Q: What does ML-DFT (r2SCAN) give for HKO₄Se (space group P2₁/c)?
A: The T_Debye is 261 K.

Q: What does ML-DFT (r2SCAN) give for CaMg2In9 (space group C2/m)?
A: The T_Debye is 140 K.

Q: What does ML-DFT (r2SCAN) give for AgAu₅Mg₃Zn₁₅ (space group I4/mmm)?
A: The T_Debye is 235 K.

Q: What does ML-r2SCAN+rVV10 give for LaSnTe (space group P4/nmm)?
A: The T_Debye is 217 K.

Task: estimate the ML-DFT (r2SCAN) result for AuCrF₆ (space group R3̄).
Answer: T_Debye 307 K

Task: estimate the ML-DFT (r2SCAN) result for CO₂Si₂ (space group Pnma).
Answer: T_Debye 766 K

Task: estimate the ML-DFT (r2SCAN) result for AlRh₂Y₂ (space group Immm).
Answer: T_Debye 277 K

Task: estimate the ML-DFT (r2SCAN) result for Ca5Pt2Ga (space group I4/mcm).
Answer: T_Debye 236 K